Estimates from a network trained on simulations for real and hypothetical materials:

TaNb$_2$Tl$_9$Se$_{12}$ (tantalum niobium thallium selenide) [C2/c] by ML-r²SCAN and r²SCAN+rVV10 -> ε$_∞$ 7.95
SrCd$_4$O$_5$ (strontium cadmium oxide) [I$\bar{4}$] by ML-r²SCAN -> ε$_∞$ 5.00
MgSb$_2$S$_4$ [Pbam] by ML-HSE -> ε$_∞$ 6.88
GaAgSiTe$_4$ [I$\bar{4}$] by ML-r²SCAN and r²SCAN+rVV10 -> ε$_∞$ 9.4
LiNi$_3$O$_6$ (lithium nickel oxide) [C2/m] by ML-HSE -> ε$_∞$ 6.31
SrTbAgS$_3$ (strontium terbium silver sulfide) [C2/m] by ML-r²SCAN and r²SCAN+rVV10 -> ε$_∞$ 6.10
ordered K$_{0.4}$Rb$_{0.6}$VO$_3$ [Pbcm] by ML-r²SCAN -> ε$_∞$ 3.01
Ba$_4$Ta$_2$WO$_{12}$ (barium tantalum tungsten oxide) [R3m] by ML-r²SCAN -> high-frequency dielectric constant ε$_∞$ (r2SCAN) 4.48
SrAlBO$_3$F$_2$ [P6$_3$/m] by ML-r²SCAN -> high-frequency dielectric constant ε$_∞$ (r2SCAN) 2.53
CoSO3·2H2O [P21/c] by ML-HSE -> ε$_∞$ 2.69
Cs$_3$MnO$_4$ (cesium manganese oxide) [Pnma] by ML-r²SCAN+U and HSE06 -> ε$_∞$ 2.98
Fr$_2$NpO$_3$ (francium neptunium oxide) [Cmc2$_1$] by ML-HSE -> ε$_∞$ 3.58